Specification: ML-estimated average atomic volume of Na3P2H10NbCl2O11, 11.9 Å³
The ML-estimated volume per atom shown by LiCdPS₄ is 22.3 Å³.
Typical value at room temperature, ML-estimated volume per atom of Na₁₅As₄S₁₆Cl₃: 24 Å³
Thanks — so Sn₀.₅Ge₀.₅Se₂ has an ML-estimated atomic volume of 28 Å³ per atom, right?
Likewise, H5ReCo7Cl2O2 possesses an ML-estimated atomic volume of 11.02 Å³.
The ML-estimated volume per atom of Gd₄FeSb₂Se₁₀ is of order 25.1 Å³.
Ag₂Se₃ displays an ML-estimated mean atomic volume of 23.4 Å³/atom.
RT ML-estimated average atomic volume of RbKF₆: 17.21 Å³